Calculated results with some random noise added

Crystal	Space group	Case	Functional	Remark	Result
4H-SiC	P63mc	Al on Si's site next to Be on Si's site	approximate HSE06 hybrid DFT	-	binding energy of the complex (> 0 is attractive) for Al$_{Si}$′ + Be$_{Si}^{×}$ ⇌ (Al$_{Si}$-Be$_{Si}$)′ 0.41 eV
β-Ga$_{2}$O$_{3}$	-	interstitial cobalt diffusion, 3+ charge state	approximate r2SCAN meta-GGA	r2SCAN's barrier changed by -0.31 eV from the smaller supercell to the larger, so it may not be converged in the cell's size; At the highest saddle the closed shell isn't the lowest electronic state; If the spin changes on the way, to 4 unpaired electrons, the barrier in r2SCAN in the smaller cell could be as low as 1.05 eV; In r2SCAN, in the smaller cell, this record's own spin lies at only 0.96 eV at the highest saddle of the path with 4 unpaired electrons; If the spin changes on the way, to 2 unpaired electrons, the barrier in r2SCAN could be as low as 0.83 eV; If the spin changes on the way, to 2 unpaired electrons, the barrier in HSE06 could be as low as 0.78 eV; In r2SCAN, in the smaller cell, this record's own spin lies at only 0.80 eV at the highest saddle of the path with 2 unpaired electrons	migration energy along [0 1 0] 1.84 eV
bixbyite Y$_{2}$O$_{3}$	-	calcium–germanium defect pair (CaY–GeY)	approximate HSE06 hybrid DFT	-	binding energy of the complex (> 0 is attractive) for Ca$_{Y}$′ + Ge$_{Y}^{•}$ ⇌ (Ca$_{Y}$-Ge$_{Y}$)$^{×}$ 0.32 eV
monoclinic HfO$_{2}$	P2$_{1}$/c	niobium–zirconium defect pair (NbHf–ZrHf)	approximate HSE06 hybrid DFT	-	acceptor ionization energy (0/-) 4.05 eV
diamond (C)	-	sulfur–silicon defect pair (SC–SiC)	approximate HSE06 hybrid DFT	-	binding energy of the complex (> 0 is attractive) for neutral pair from neutral constituents -0.2 eV
α-Al$_{2}$O$_{3}$	R$\bar{3}$c	carbon–hafnium defect pair (CO–HfAl)	approximate HSE06 hybrid DFT	-	acceptor ionization energy (0/-) 4.46 eV
monoclinic ZrO2	P21/c	C on O's site next to interstitial H	approximate HSE06 hybrid DFT	C_O–H_i(+5) may not be converged; the host may rearrange around C_O(+4)	binding energy of the complex (> 0 is attractive) for C$_{O}^{••••}$ + H$_{i}^{•}$ ⇌ (C$_{O}$-H$_{i}$)$^{•••••}$ 0.29 eV
HfSiO4	I41/amd	La on Hf's site next to Ti on Hf's site	approximate HSE06 hybrid DFT	-	binding energy of the complex (> 0 is attractive) for neutral pair from neutral constituents 0.48 eV
bixbyite In2O3	Ia-3	N on O's site next to Sn on In's site	approximate HSE06 hybrid DFT	-	binding energy of the complex (> 0 is attractive) for neutral pair from neutral constituents 1.3 eV
zinc-blende AlAs	F$\bar{4}$3m	oxygen–vacancy defect pair (OAs–VAl)	approximate HSE06 hybrid DFT	v_Al can rearrange into a lower defect	binding energy of the complex (> 0 is attractive) for O$_{As}^{•}$ + V$_{Al}^{×}$ ⇌ (O$_{As}$-V$_{Al}$)$^{•}$ 1.56 eV
orthorhombic Si$_{2}$N$_{2}$O	-	interstitial boron diffusion, 1- charge state	approximate HSE06 hybrid DFT	-	energy barrier for migration within the (0 0 1) plane 3.55 eV
tetragonal SrTiO$_{3}$	-	interstitial manganese diffusion, 2+ charge state, unpaired electrons: 3	approximate r2SCAN meta-GGA	If the spin changes on the way, to 5 unpaired electrons, the barrier in r2SCAN in the smaller cell could be as low as 1.53 eV	migration barrier for 3D percolation 1.88 eV
low quartz (SiO$_{2}$)	-	aluminum–carbon defect pair (AlSi–CSi)	approximate HSE06 hybrid DFT	-	binding energy of the complex (> 0 is attractive) for neutral pair from neutral constituents 1.19 eV
cubic GaAs	-	beryllium–silicon defect pair (BeGa–SiGa)	approximate HSE06 hybrid DFT	-	binding energy of the complex (> 0 is attractive) for neutral pair from neutral constituents 1.72 eV
diamond cubic Si	Fd$\bar{3}$m	indium–tellurium defect pair (InSi–TeSi)	approximate HSE06 hybrid DFT	-	binding energy of the complex (> 0 is attractive) for Fermi level at the valence band maximum 1.44 eV
rutile GeO2	P42/mnm	F on O's site next to interstitial H	approximate HSE06 hybrid DFT	-	binding energy of the complex (> 0 is attractive) for Fermi level at the conduction band minimum -0.13 eV
2H-WS2	P63/mmc	Cl on S's site next to interstitial H	approximate HSE06 hybrid DFT	-	binding energy of the complex (> 0 is attractive) for Fermi level at the valence band maximum -0.38 eV
diamond-cubic Ge	Fd-3m	N on Ge's site next to Si on Ge's site	approximate HSE06 hybrid DFT	-	binding energy of the complex (> 0 is attractive) for N$_{Ge}^{×}$ + Si$_{Ge}^{×}$ ⇌ (N$_{Ge}$-Si$_{Ge}$)$^{×}$ 0.24 eV
HfZrO4	Pc	W on Hf's site next to interstitial O, an ordered alloy	approximate HSE06 hybrid DFT	W_Hf–O_i(-5) may not be converged; some electrons of W_Hf–O_i(-5) may be the host's own	(2-/5-) thermodynamic transition level above the valence band edge 4.83 eV
zinc-blende ZnSe	-	aluminum–indium defect pair (AlZn–InZn)	approximate HSE06 hybrid DFT	-	binding energy of the complex (> 0 is attractive) for Al$_{Zn}^{•}$ + In$_{Zn}^{•}$ ⇌ (Al$_{Zn}$-In$_{Zn}$)$^{••}$ -0.21 eV
rock-salt MgO	-	nitrogen–vacancy defect pair (NO–VO)	approximate HSE06 hybrid DFT	-	acceptor ionization energy (0/-) 3.92 eV
InGaZnO$_{4}$	P2/m	lithium–fluorine defect pair (Li$_{Zn}$–F$_{i}$), long-range-ordered alloy	approximate HSE06 hybrid DFT	Li_Zn–F_i can rearrange into a lower defect; F_i can rearrange into a lower defect	binding energy of the complex (> 0 is attractive) for Li$_{Zn}$′ + F$_{i}^{×}$ ⇌ (Li$_{Zn}$-F$_{i}$)′ 0.45 eV
wurtzite GaN	-	indium–gallium defect pair (In$_{Ga}$–Ga$_{i}$)	approximate HSE06 hybrid DFT	-	(3+/+) thermodynamic transition level below the conduction band edge 0.81 eV
zinc-blende GaP	F$\bar{4}$3m	nitrogen–oxygen defect pair (NP–OP)	approximate HSE06 hybrid DFT	-	binding energy of the complex (> 0 is attractive) for N$_{P}^{×}$ + O$_{P}^{•}$ ⇌ (N$_{P}$-O$_{P}$)$^{•}$ -0.03 eV